SiTe2 (P-3m1) was studied in ML-r2SCAN+rVV10 (remark: without LO-TO splitting), where its ω_max(Γ) equals 333 cm-1.

Within ML-r²SCAN, H2MgGeS4 (Pmn21, orthorhombic) (remark: without LO-TO splitting) is found to have an ω_max(Γ) of 1859 cm-1.

CaMgAsF (C2, monoclinic) was studied in ML-r²SCAN (remark: without LO-TO splitting), where its ω_max(Γ) equals 383 cm-1.

BaTi2Be2SnGe2O13 (Pmn21, orthorhombic) was studied in ML-r²SCAN (remark: without LO-TO splitting), where its ω_max(Γ) equals 959 cm-1.

Within ML-r2SCAN+rVV10, Fr4Rb2TeSe2 (Fm-3m) (remark: without LO-TO splitting) is found to have an ω_max(Γ) of 122 cm-1.

Within ML-r2SCAN+U, Ga3VO6 (gallium vanadium oxide) (Pna21, orthorhombic) (remark: without LO-TO splitting) is found to have an ω_max(Γ) of 788 cm-1.

Th3SeS5 (P31m, trigonal) was studied in ML-r2SCAN+rVV10 (remark: without LO-TO splitting), where its ω_max(Γ) equals 309 cm-1.

Within ML-r²SCAN, K2Se2O5 (P21/m, monoclinic) (remark: without LO-TO splitting) is found to have an ω_max(Γ) of 892 cm-1.

Within ML-PBEsol+U, CaCrFe2O7 (calcium chromium iron oxide) (P-1, triclinic) (remark: without LO-TO splitting) is found to have an ω_max(Γ) of 903 cm-1.

VF2 (P42/mnm) was studied in ML-r2SCAN+U (remark: without LO-TO splitting), where its ω_max(Γ) equals 497 cm-1.

Within ML-PBE0, Ca2Zr7O16 (calcium zirconium oxide) (R-3, rhombohedral) (remark: without LO-TO splitting) is found to have an ω_max(Γ) of 780 cm-1.

SrF2 (strontium fluoride) (P63/mmc, hexagonal) was studied in ML-r2SCAN+rVV10 (remark: without LO-TO splitting), where its ω_max(Γ) equals 377 cm-1.

Within ML-r²SCAN, Ba4YBi2SbO12 (P4/mmm, tetragonal) (remark: without LO-TO splitting) is found to have an ω_max(Γ) of 698 cm-1.

Within ML-r²SCAN, ZrO(CO3) (zirconyl carbonate) (Pnma, orthorhombic) (remark: without LO-TO splitting) is found to have an ω_max(Γ) of 1684 cm-1.

BaMg7Sn7N20 (barium magnesium tin nitride) (P4/mcc, tetragonal) was studied in ML-r²SCAN (remark: without LO-TO splitting), where its ω_max(Γ) equals 1382 cm-1.

Within ML-r²SCAN, Cu2MgUS4 (copper magnesium uranium sulfide) (I-42m, tetragonal) (remark: without LO-TO splitting) is found to have an ω_max(Γ) of 351 cm-1.

Rb14Ce7As2P23 (P-3m1, trigonal) was studied in ML-r²SCAN (remark: without LO-TO splitting), where its ω_max(Γ) equals 459 cm-1.

CuHgAuSiS4 (I-4) was studied in ML-r²SCAN (remark: without LO-TO splitting), where its ω_max(Γ) equals 498 cm-1.

Within ML-r2SCAN+U, Li4MnW3O12 (lithium manganese tungsten oxide) (P2, monoclinic) (remark: without LO-TO splitting) is found to have an ω_max(Γ) of 899 cm-1.

Within ML-r²SCAN, AgScTiO4 (silver scandium titanium oxide) (Imma, orthorhombic) (remark: without LO-TO splitting) is found to have an ω_max(Γ) of 692 cm-1.

Within ML-r²SCAN, SrYAgS3 (strontium yttrium silver sulfide) (P21/m, monoclinic) (remark: without LO-TO splitting) is found to have an ω_max(Γ) of 291 cm-1.

Within ML-r²SCAN, Ti2Pd2SnSb (C2/m) (remark: without LO-TO splitting) is found to have an ω_max(Γ) of 241 cm-1.

Within ML-r2SCAN+U, BaPr2NiO5 (barium praseodymium nickel oxide) (Immm, orthorhombic) (remark: without LO-TO splitting) is found to have an ω_max(Γ) of 712 cm-1.

Within ML-r2SCAN+rVV10, Y3Te2Se (I4/mmm, tetragonal) (remark: without LO-TO splitting) is found to have an ω_max(Γ) of 206 cm-1.